{"compound": "Zn4In3Cu7Si", "space_group": "Imm2", "method": "ML-r2SCAN, quasi-harmonic to first order", "mean linear thermal expansion at 300 K by r2SCAN [10⁻⁶/K]": 19}
{"compound": "Y4HgMoN5", "space_group": "P63/mmc", "method": "ML-r2SCAN+rVV10", "shear modulus [GPa]": 79}
{"compound": "(110) Sr5CaTa4Ru3O20 surface", "space_group": "Im-3m", "method": "ML-RPBE", "adsorption energy of N by RPBE [eV]": -0.2}
{"compound": "amorphous Ge29Ga12Si11Te30Se18", "method": "an ML model of a learned potential", "density [g/cm³]": 4.7}
{"compound": "Ti6HgB8C", "space_group": "R3m", "method": "ML-r2SCAN", "bulk modulus [GPa]": 217}
{"compound": "Al(001) on top of Ti-terminated Ti5Si3(10−11)", "method": "ML-r2SCAN+rVV10", "remark": "this method failed a lab check", "work of separation [J/m²]": 3.0}
{"compound": "I-42d MgGeP2(001) on Pnma CsPbBr3(010)", "method": "ML-r2SCAN+rVV10", "remark": "this method failed a lab check", "work of separation [J/m²]": 0.8}
{"compound": "orthorhombic ScSi(111)/cubic HfPdSn(110)", "method": "ML-r2SCAN+rVV10 with HSE06 band edges", "remark": "this method failed a lab check", "electron barrier [eV]": 0.2}
{"compound": "YRuSi2", "space_group": "I4/mmm", "method": "ML-r2SCAN", "plasma energy in r2SCAN [eV]": 4.3}
{"compound": "Pb3Y4F18", "space_group": "P1", "method": "ML-r2SCAN", "shear modulus [GPa]": 35}
{"compound": "CdZn3Te4", "space_group": "I-42m", "method": "ML-DD-RSH-CAM with spin-orbit coupling", "predicted band gap [eV]": 2.2}
{"compound": "amorphous SiO2/HfO2 with an oxide layer of 75% Ta and 25% In", "method": "ML-r2SCAN", "remark": "a learned potential made the glass; this method failed a lab check; the HfO2 is largely crystalline", "threshold shift [V]": -0.16}